Estimated by a model fitted to DFT

Within ML-predicted hybrid DFT (HSE06), a defect pair of a fluorine atom occupying an oxygen lattice site and a selenium atom occupying an oxygen lattice site in anatase TiO₂ (space group I4₁/amd, #141) (remark: shallow levels aren't counted) is found to have a transition level below conduction band (+7/+5) of 2.41 eV.